formula, space group, system, functional, remark, result
Hf₂Ni₂Ir₄B, "I4/mmm, tetragonal", -, ML-DFT (r2SCAN), -, modulus of rigidity 113 GPa
BaZn, Pm-3m, (100) surface, ML-DFT (r2SCAN), -, work function Φ 3.16 eV
amorphous Ni₇₁P₂₉ alloy, -, -, ML-DFT (r2SCAN), a learned potential made the glass, formation energy per atom (E_form) -0.39 eV per atom
Ru(101̄0) [P6₃/mmc] on KI(110) [Fm3̄m], -, -, ML-r²SCAN+rVV10 with HSE06 band edges, this method failed a lab check, n-SBH 1.58 eV